Calculated results with some random noise added

1. tungstenite (WS2) (P63/mmc), (v_W–v_W) defect complex: approximate HSE06 (remark: the host may rearrange around v_W–v_W(-1)) ε(-/0) − E_v -0.12 eV
2. 4H-SiC, (Ga_Si–Ti_Si) defect complex: approximate HSE06 ε(-/0) − E_v 0.16 eV
3. diamond cubic Si, (Zn_Si–H_i) defect complex: approximate HSE06 ε(-/0) − E_v -0.11 eV
4. monoclinic ZrO2 (P21/c), (Si_Zr–H_i) defect complex: approximate HSE06 ε(-/+) − E_v 3.52 eV
5. monoclinic ordered Hf0.5Zr0.5O2 (Pc), (Ga_Hf–Si_Hf) defect complex, atomically ordered alloy: approximate HSE06 ε(-/0) − E_v 0.98 eV
6. zircon-type HfSiO4, (N_O–P_Si) defect complex: approximate HSE06 (remark: N_O–P_Si(-4) has rearranged away from the named sites; some electrons of N_O–P_Si(-4) may be the host's own) ε(4-/2-) − E_v 6.91 eV
7. beta-Si3N4 (P63/m), C on N's site next to Hf on Si's site: approximate HSE06 (remark: some electrons of C_N–Hf_Si(-2) may be the host's own) ε(2-/-) − E_v 5.45 eV
8. bixbyite In2O3 (Ia-3), (Zr_In–v_In) defect complex: approximate HSE06 (remark: Zr_In–v_In(+2) can rearrange into a lower defect; the host may rearrange around Zr_In–v_In(+2); the host may rearrange around Zr_In–v_In(+1)) ε(+/2+) − E_v 0.45 eV